Neural-network predictions for possibly hypothetical materials.

With ML-hybrid DFT (HSE06), we obtain for the (116) tetragonal Ga$_2$AlAs$_3$ surface (I$\bar{4}$m2, #119) (from the bulk band edges) an ionization energy of 5.5 eV. Calculations on the (010) surface of Sc2O2(TeO3) (Aem2) (from the bulk band edges) with ML-hybrid DFT (HSE06) yield an ionization energy of 7.3 eV. With ML-hybrid DFT (HSE06), we obtain for the (120) orthorhombic MgB$_6$C surface (Amm2, #38) (from the bulk band edges) an ionization energy of 5.3 eV. Calculations on the (01-18) surface of MgInAlS4 (R3m) (from the bulk band edges) with ML-DFT (r2SCAN) yield an ionization energy of 6.2 eV. Calculations on the (11$\bar{2}$3) rhombohedral ordered Na$_{1.2}$Li$_{0.8}$SrF$_4$ surface (R3m, #160) (from the bulk band edges) with ML-DFT (r2SCAN) yield an ionization energy of 7.3 eV. With ML-r²SCAN+rVV10, we obtain for the (100) surface of HgAl2Se4 (I-4) (from the bulk band edges) an ionization energy of 7.0 eV. With ML-r²SCAN+rVV10, we obtain for the (101) tetragonal ordered In$_{0.5}$Al$_{0.5}$Sb surface (I$\bar{4}$2d, #122) (from the bulk band edges) an ionization energy of 4.7 eV. With ML-hybrid DFT (HSE06), we obtain for the (012) monoclinic CH$_7$N$_3$O$_4$S surface (P2$_1$/c, #14) (from the bulk band edges) an ionization energy of 7.9 eV. With ML-hybrid DFT (HSE06), we obtain for the (211) triclinic Mg$_7$FePd$_8$F$_{32}$ surface (P$\bar{1}$, #2) (from the bulk band edges) an ionization energy of 7.5 eV. Calculations on the (101) monoclinic BaCoNbO$_5$ surface (C2/c, #15) (from the bulk band edges) with ML-r²SCAN+U yield an ionization energy of 5.9 eV. Calculations on the (101) monoclinic Ni$_3$PtO$_5$ surface (Pm, #6) (from the bulk band edges) with ML-r²SCAN+U yield an ionization energy of 5.4 eV. With ML-DFT (r2SCAN), we obtain for the (010) monoclinic ScNbO$_4$ surface (P2/c, #13) (from the bulk band edges) an ionization energy of 7.3 eV. With ML-hybrid DFT (HSE06), we obtain for the (001) surface of BaSiO3 (Pnma) (from the bulk band edges) an ionization energy of 6.3 eV. With ML-r²SCAN+rVV10, we obtain for the (110) orthorhombic HgCd$_2$Te$_2$Se surface (Cmc2$_1$, #36) (from the bulk band edges) an ionization energy of 5.5 eV. With ML-hybrid DFT (HSE06), we obtain for the (101) tetragonal LiPrSiO$_4$ surface (I$\bar{4}$, #82) (from the bulk band edges) (remark: 4f levels left out) an ionization energy of 6.2 eV. With ML-hybrid DFT (HSE06), we obtain for the (11$\bar{2}$0) rhombohedral KBa$_3$TaO$_6$ surface (R$\bar{3}$c, #167) (from the bulk band edges) an ionization energy of 4.0 eV.